Estimates, from a fitted model

Columns: ML-estimated shear modulus [GPa]; ML-estimated bulk modulus [gigapascals]
cadmium hafnate (CdHfO3): 69, 168
I2O7 (space group C2/c): 23.1, 28.5
Ti0.3V0.7C0.964: 205, 270
MoBa0.2Pb1.8O5 (space group C2/m): 17.3, 34.9
Ti0.6Pt0.4: 59, 194
Ba0.42Ni4Sb5.2Sn6.8: 43.8, 85
Ti3Si0.1Ge0.9C2: 134, 185
Mg1.88Zn0.12Si0.44Sn0.55Bi0.01: 36.6, 48.1
LiNiF3: 45.2, 83
ZrWSe: 70, 122
Tm3V11Ir: 40.4, 126
Nd5P2O10Br: 45.3, 105
MgSn2: 16.0, 42.1
LaSn2: 29.7, 55
In2CMn: 47.4, 93
AlGeMo: 102, 156
Ti6SiCoC4 (space group P63/mmc): 131, 185
MgCoF5: 38.0, 48.8
CsNaIrO3: 21.7, 48.5
DyNbV: 25.5, 87
Rb3HO2: 8.8, 22.0
Ca0.95Ba0.05C0.994: 26.4, 56
ZnSe0.75S0.25: 29.9, 68
BaNaF3: 30.8, 55